Estimated by a model fitted to DFT

Task: estimate the ML-estimated r2SCAN+rVV10 result for cubic ThN (111) grown on orthorhombic TiGe2 (001).
Answer: interface separation energy 3.04 J/m^2

Task: estimate the ML-estimated r2SCAN+rVV10 result for rock-salt NbN (100) grown on cubic HfC (100).
Answer: interface separation energy 1.61 J/m^2

Q: What does ML-estimated r2SCAN+rVV10 give for cubic BaMoO3 (100) grown on tetragonal CuAl2 (110)?
A: The interface separation energy is 2.24 J/m^2.

Q: What does ML-estimated r2SCAN+rVV10 give for hexagonal Be (10-10) grown on monoclinic ZrS3 (001) (remark: this method failed a lab check: work of separation)?
A: The interface separation energy is 1.32 J/m^2.

Task: estimate the ML-estimated r2SCAN+rVV10 result for tetragonal MoO2 (101) grown on cubic ErNiSb (110) (remark: this method failed a lab check: work of separation).
Answer: interface separation energy 2.13 J/m^2

Task: estimate the ML-estimated r2SCAN+rVV10 result for trigonal Ni2In3 (10-10) grown on hexagonal Hf (10-10).
Answer: interface separation energy 3.46 J/m^2

Q: What does ML-estimated r2SCAN+rVV10 give for face-centered cubic Au (100) grown on cubic Ge (110) (remark: this method failed a lab check: work of separation)?
A: The interface separation energy is 2.14 J/m^2.

Q: What does ML-estimated r2SCAN+rVV10 give for tetragonal Ti2N (110) grown on B2 NdZn (110)?
A: The interface separation energy is 2.64 J/m^2.

Q: What does ML-estimated r2SCAN+rVV10 give for P6/mmm NbAu2(11-20) on I4/mcm CoSn2(100)?
A: The interface separation energy is 2.36 J/m^2.

Q: What does ML-estimated r2SCAN+rVV10 give for Pm-3m ScPt3(111) on R-3m PtCoO2(0001)?
A: The interface separation energy is 5.44 J/m^2.

Task: estimate the ML-estimated r2SCAN+rVV10 result for Im-3m Fe(111) on R-3m CsICl2(10-11) (remark: this method failed a lab check: work of separation).
Answer: interface separation energy 1.65 J/m^2

Q: What does ML-estimated r2SCAN+rVV10 give for B2 NdHg (110) grown on tetragonal Cu2HgGeS4 (110) (remark: this method failed a lab check: work of separation)?
A: The interface separation energy is 2.27 J/m^2.

Task: estimate the ML-estimated r2SCAN+rVV10 result for Fm-3m TiN(100) on R-3m CuRhO2(11-20) (remark: this method failed a lab check: work of separation).
Answer: interface separation energy 2.24 J/m^2

Q: What does ML-estimated r2SCAN+rVV10 give for Fm-3m Au(111) on P-31m Li2ZrF6(10-11) (remark: this method failed a lab check: work of separation)?
A: The interface separation energy is 0.26 J/m^2.

Q: What does ML-estimated r2SCAN+rVV10 give for Immm Nb3B4(001) on P-3m1 Sm2O2S(01-11) (remark: this method failed a lab check: work of separation)?
A: The interface separation energy is 2.14 J/m^2.

Task: estimate the ML-estimated r2SCAN+rVV10 result for hexagonal NbN (10-10) grown on zircon-type NbBO4 (110) (remark: this method failed a lab check: work of separation).
Answer: interface separation energy 0.74 J/m^2